formula & space group & functional & formation energy per atom [eV/atom] \\
\hline
CsRb2Ag2BSeS3 & P21/c & ML-r2SCAN+rVV10 & -0.89 \\